## Sc<sub>5</sub>MgIn<sub>4</sub> (Pmmm)
ML-r²SCAN results
ε<sub>2</sub>^inter(0.5 eV): 43.4

## Ca<sub>3</sub>Ga<sub>4</sub>O<sub>9</sub> (R3), T/K = 300
ML-r²SCAN results
heat-capacity-weighted anharmonic phonon linewidth as a percentage of frequency: 3.85